Neural-network predictions for known or invented materials

Crystal & Symmetry & System & Functional & Result \\
\hline
AuPO$_{4}$ & C2/c, no. 15 & - & ML-r2SCAN meta-GGA & estimated derivative of the band gap with respect to ln V -1.8 eV \\
NH4Ni(HCO2)Br2 & C2/c & - & ML-r²SCAN+U+rVV10 & first-moment Debye temperature 1814 K \\
CaRu2PN & Cmcm & neutral Ca vacancy, Ca-rich & ML-r2SCAN meta-GGA & change in total magnetic moment 0.0 μB \\
Gd3Ge2Si2 & Immm & - & ML-r2SCAN meta-GGA & ε$_{2}$^inter(0.75 eV) 33 \\
GaSb$_{2}$Te$_{4}$ & Cmcm, no. 63 & - & ML-r²SCAN+rVV10 & ω$_{p}$,max 3.2 eV \\
CaZn3Ag8 & P3m1 & - & ML-r2SCAN meta-GGA & position of the reflectivity dip 492 nm \\
K$_{2}$ZrF$_{6}$ & P$\bar{3}$m1, no. 164 & - & ML-r2SCAN meta-GGA & estimated lowest direct energy gap with spin–orbit effects 7.5 eV \\
Y$_{2}$Co$_{3}$Ru$_{3}$B$_{4}$ & P2/m, no. 10 & - & ML-r2SCAN meta-GGA & resistivity–mean free path product along the worst axis 23 ×10⁻¹⁶ Ω m² \\
Ni$_{4}$Te$_{2}$O$_{9}$ & C2/c, no. 15 & - & ML-r²SCAN+U & energetic preference for ferromagnetism over the lowest-lying alternative ordering -19 meV per magnetic atom \\
Ta$_{12}$TeO$_{33}$ & C2, no. 5 & - & ML-r2SCAN meta-GGA & DOS effective mass m*$_{DOS}$ (holes) 7 m₀ \\
Mg$_{3}$S$_{2}$O & P1, no. 1 & calculated at 300 K & ML-r2SCAN meta-GGA & tunnelling contribution as a percentage of thermal conductivity 5 \\
Sc$_{3}$Sr$_{4}$Ga$_{4}$ & Pmma, no. 51 & - & ML-r2SCAN meta-GGA & reflectance at 550 nm 51 % \\